Machine-learning estimates, not calculations

* P63/mmc Nb2AlC(0001) on Cmmm Nb5B6(010): estimated r2SCAN+rVV10 work per unit area to separate the interface into two free surfaces 4.62 J m-2
* BeSiN2(010) [Pna2_1]/Cs2P3(001) [Fmmm] interface: estimated r2SCAN+rVV10 work per unit area to separate the interface into two free surfaces 0.48 J m-2
* Be(0001) [P6_3/mmc]/VNi3(001) [I4/mmm] interface: estimated r2SCAN+rVV10 work per unit area to separate the interface into two free surfaces 4.58 J m-2
* I4/mmm SrGa4(112) on Fm-3m LaS(100): estimated r2SCAN+rVV10 work per unit area to separate the interface into two free surfaces 1.06 J m-2
* SrTl(110) [Pm-3m]/ScNi2(100) [Fd-3m] interface: estimated r2SCAN+rVV10 work per unit area to separate the interface into two free surfaces 2.05 J m-2
* I4/mmm MoSi2(110) on R-3m YOF(01-12): estimated r2SCAN+rVV10 (remark: this method failed a lab check: work of separation) work per unit area to separate the interface into two free surfaces 1.04 J m-2
* Au(111) [Fm-3m]/CuGaS2(110) [I-42d] interface: estimated r2SCAN+rVV10 (remark: this method failed a lab check: work of separation) work per unit area to separate the interface into two free surfaces 0.9 J m-2
* LaZn5(10-10) [P6/mmm]/Sc2C(01-11) [P-3m1] interface: estimated r2SCAN+rVV10 work per unit area to separate the interface into two free surfaces 2.51 J m-2